README: all listed values are machine-learned estimates of what the stated method would give and should not be cited as calculations or measurements. Some random noise has been added.

When Sb on the S sublattice immediately neighbouring F at a site normally held by S in monolayer MoS2 is treated with ML-HSE06, the binding energy (drop in energy from two distant neutral defects to one neutral pair) is about 1.20 eV.
What does ML-HSE06 give for the overall cluster binding energy (all species neutral, positive when more stable than the fully separated parts) of a dopant-vacancy complex of composition S2Bi2V in silicon? about 9.4 eV.
At the ML-HSE06 level, the stepwise interstitial binding energy for the defect in silicon made by adding the N interstitial to a dopant-vacancy complex of composition Al4V (remark: all defects neutral) is about 5.14 eV.
For the Ru_Ge substitutional defect and Cd occupying one Si site on neighbouring sites in SiGe, ML-HSE06 gives the binding energy (separated minus paired, all defects neutral) as 0.3 eV.
Evaluating the vacancy-dopant cluster binding energy (amount by which the neutral cluster lies below all its isolated neutral parts) for a vacancy decorated with three Se and one Bi on adjacent substitutional sites in Si (Fd-3m) with ML-HSE06 gives 9.76 eV.
Going by ML-r2SCAN+rVV10, the relaxed separation energy per unit area for the NiAl(110)/fluorite-type ThO2(111) interface with 6.3 atoms/nm² of B (remark: this method failed a lab check: a work of adhesion's change between two substrates) should be 1.7 J/m².
